Estimated by a model fitted to DFT

formula; theory; remark; separation work [J m⁻²]
Fe2B(211)/Cu3Sn(100); ML-predicted r2SCAN+rVV10; -; 3.07
VN(100)/MnTe(10-10); ML-predicted r2SCAN+rVV10; this method failed a lab check: work of separation; 0.59
TaAs2(10-1)/TaNi3(100); ML-predicted r2SCAN+rVV10; -; 2.77
MgF2(110)/hexagonal Si3N4(11-20); ML-predicted r2SCAN+rVV10; -; 1.64
RuAl(100)/Nb3B2(100); ML-predicted r2SCAN+rVV10; -; 5.7
Li(110)/CuInO2(11-20); ML-predicted r2SCAN+rVV10; this method failed a lab check: work of separation; 2.35
RuB2(100)/Cs2Se3(110); ML-predicted r2SCAN+rVV10; this method failed a lab check: work of separation; 1.01
FeCo(110)/FePt(100); ML-predicted r2SCAN+rVV10; -; 4.44
Pm-3m TiRu(100) on Pm-3m SrTiO3(100); ML-predicted r2SCAN+rVV10; this method failed a lab check: work of separation; 2.82
FeB(001)/HoTl(111); ML-predicted r2SCAN+rVV10; -; 2.73
LuS(100)/SiC(100) [F-43m]; ML-predicted r2SCAN+rVV10; this method failed a lab check: work of separation; 3.57
MoP2(111)/Bi(0001); ML-predicted r2SCAN+rVV10; -; 0.79
P4/nmm SrHCl(001) on P-3m1 La2O2Se(01-11); ML-predicted r2SCAN+rVV10; -; 0.48
PtSi(011)/TmAu(111); ML-predicted r2SCAN+rVV10; -; 3.04
Fm-3m NdSb(100) on Fm-3m BaO(100); ML-predicted r2SCAN+rVV10; this method failed a lab check: work of separation; 0.57
F-43m GaAs(110) on Pnma BaCu2Se2(100); ML-predicted r2SCAN+rVV10; -; 1.17
ThTe(111)/Zr2Ni(110); ML-predicted r2SCAN+rVV10; -; 3.19
body-centered cubic W(110)/NdCd(100); ML-predicted r2SCAN+rVV10; -; 3.27
Ti2O(10-10)/TaB2(10-12); ML-predicted r2SCAN+rVV10; -; 5.16
LaZn(100)/Cu3NbSe4(100); ML-predicted r2SCAN+rVV10; this method failed a lab check: work of separation; 1.85
C2/m CoGe(100) on R-3m PdCoO2(0001); ML-predicted r2SCAN+rVV10; -; 4.3
TaB2(10-11)/Pd(100); ML-predicted r2SCAN+rVV10; -; 3.88
LaRh2(111)/Li2Te(110); ML-predicted r2SCAN+rVV10; this method failed a lab check: work of separation; 0.96
CoSi(110)/Ho(0001); ML-predicted r2SCAN+rVV10; -; 3.61